1. Mg2VBr6 (space group #12): ML-r2SCAN+U+rVV10 and HSE06 ε_s 5.42
2. CaSn3Te4 (space group #221), (100) slab: ML-r2SCAN+rVV10 E_vac − E_VBM 4.10 eV
3. Sr5(BO3)3(SnN) (space group #20): ML-DFT-HSE06 high-frequency relative permittivity 3.33
4. CaCoN (space group #131): ML-DFT-PBEsol predicted energy gap 0.00 eV
5. Ti3Zn5 (space group #47), (100) slab: ML-DFT-r2SCAN γ_surf 1.78 J/m^2
6. Ba10CuB5N12 (space group #58): ML-r2SCAN+rVV10 incompressibility 63 GPa
7. HZO glass (Hf:Zr = 87:13): ML-r2SCAN with HSE06's shift (remark: a learned potential made the glass; this method failed a lab check) predicted Tauc gap 5.36 eV
8. Zr-doped La2O3 glass (11 cation % Zr): ML-r2SCAN+rVV10 (remark: a learned potential made the glass) formation energy -3.68 eV per atom
9. Fm-3m TiC(100) on P-3m1 CaI2(0001): ML-r2SCAN+rVV10 (remark: this method failed a lab check) ideal work of separation 0.28 J/m^2
10. K3PaTe4 (space group #65): ML-DFT-HSE06 predicted energy gap 1.52 eV
11. C2H3N3O5SZn2 (space group #62): ML-r2SCAN+rVV10 effective mass of holes 5.6 m_0
12. Au2ZrSe3 (space group C2/m), neutral Se vacancy, Se-rich: ML-r2SCAN+rVV10 formation energy 1.72 eV